ML estimates for real and hypothetical materials (not calculations)

With ML-hybrid DFT (HSE06), we obtain for Na$_2$ZnAg$_2$PbF$_{12}$ (010) in P1 (from the bulk band edges) an ionization potential of 9.08 eV.

With ML-hybrid DFT (HSE06), we obtain for Cs$_6$Li$_3$AlSb$_4$ (10$\bar{1}$0) in P6$_3$/mmc (from the bulk band edges) an ionization potential of 2.45 eV.